Task: estimate the ML-DFT (r2SCAN) result for the (0 1 1) facet of TbTi5Si2 (Immm).
Answer: WF 3.42 eV